Compound, Theory, Remark, Threshold shift [V]
a-SiO2/a-HfO2 interface with Sr–Al oxide interlayer (cation ratio 75:25), ML-r2SCAN, a learned potential made the glass; this method failed a lab check; the HfO2 is largely crystalline, -0.889
amorphous SiO2/HfO2 stack with a layer of scandium oxide, ML-r2SCAN, a learned potential made the glass; this method failed a lab check; the HfO2 is largely crystalline, -0.118
amorphous SiO2–HfO2 dielectric stack whose Be–Y–O interlayer contains 3.6×10¹⁴ cations per square centimetre (50% Be and 50% Y), ML-r2SCAN, a learned potential made the glass; this method failed a lab check; the HfO2 is largely crystalline, -0.192
amorphous SiO2/HfO2 with an oxide layer of 75% Mo and 25% Ag, ML-r2SCAN, a learned potential made the glass; this method failed a lab check; the HfO2 is largely crystalline, -0.510
a-SiO2/a-HfO2 interface with Ta–Rb oxide interlayer (cation ratio 75:25), ML-r2SCAN, a learned potential made the glass; this method failed a lab check; the HfO2 is largely crystalline, -0.809
amorphous SiO2/HfO2 with an oxide layer of 75% W and 25% Ba, ML-r2SCAN, a learned potential made the glass; this method failed a lab check; the HfO2 is largely crystalline, -0.631
a-SiO2/a-HfO2 interface with In–Al oxide interlayer (cation ratio 75:25), ML-r2SCAN, a learned potential made the glass; this method failed a lab check; the HfO2 is largely crystalline, -0.096
a-SiO2/a-HfO2 interface with Nb–Ta oxide interlayer (cation ratio 50:50), ML-r2SCAN, a learned potential made the glass; this method failed a lab check; the HfO2 is largely crystalline, -0.224